Learned estimates of DFT results for possibly hypothetical materials (not calculations)

We ran ML-r2SCAN+rVV10 on LiInSeS [R3m] and found that its highest longitudinal phonon frequency at gamma is 392 cm-1. We ran ML-r2SCAN meta-GGA on ZnSb2O6 (zinc antimonate) [C2/c] and found that its highest longitudinal phonon frequency at gamma is 810 cm-1. We ran ML-r2SCAN meta-GGA on K2SnO3 [Pnma] and found that its highest longitudinal phonon frequency at gamma is 712 cm-1. We ran ML-r2SCAN+U on K2ZnOF5 [Cmcm] and found that its highest longitudinal phonon frequency at gamma is 1300 cm-1. We ran ML-r2SCAN meta-GGA on Bi2MgZrO6 [R3] and found that its highest longitudinal phonon frequency at gamma is 681 cm-1. When YLa3N4 [P2/c] is calculated with ML-r2SCAN meta-GGA, the highest longitudinal phonon frequency at gamma is 511 cm-1. When CrSnO5 [C2/c] is calculated with ML-r2SCAN+U, the highest longitudinal phonon frequency at gamma is 1032 cm-1. When CaSn3O4 [P-62c] is calculated with ML-r2SCAN meta-GGA, the highest longitudinal phonon frequency at gamma is 614 cm-1.